# Neural-network predictions for materials that may not exist (not first-principles results)

LuBO3 in Imm2 / ML-HSE06 with spin-orbit coupling / estimated band gap E_g: 6.3 eV
tetragonal Sr2ZrCdW4O11 in I-4m2, no. 119 / ML-hybrid DFT (HSE06) / estimated band gap E_g: 1.7 eV
dittmarite-type NH4CoPO4·H2O / ML-hybrid DFT (HSE06) / estimated band gap E_g: 4.8 eV
KLaO2 in Cmcm / ML-hybrid DFT (HSE06) / estimated band gap E_g: 4.7 eV
orthorhombic Li2CaTiO4 in Pmn2_1, no. 31 / ML-hybrid DFT (HSE06) / estimated band gap E_g: 6.4 eV
tetragonal Na5Ca3F13 in I4/mmm, no. 139 / ML-hybrid DFT (HSE06) / estimated band gap E_g: 3.2 eV
monoclinic ordered HgSnSb1.5As0.5 in C2, no. 5 / ML-hybrid DFT (HSE06) / estimated band gap E_g: 0.0 eV
rhombohedral NaBiPdIrO6 in R3, no. 146 / ML-hybrid DFT (HSE06) / estimated band gap E_g: 0.8 eV
tetragonal ordered ZnTe0.5S0.5 in P-4m2, no. 115 / ML-DD-RSH-CAM with spin-orbit coupling / estimated band gap E_g: 2.1 eV
PuHBrCl in R3m / ML-hybrid DFT (HSE06) / estimated band gap E_g: 3.2 eV
tetragonal Li2ZrGeSe in P4/mmm, no. 123 / ML-hybrid DFT (HSE06) / estimated band gap E_g: 0.0 eV
monoclinic LaGd7Ga8O24 in Cc, no. 9 / ML-hybrid DFT (HSE06) / estimated band gap E_g: 5.8 eV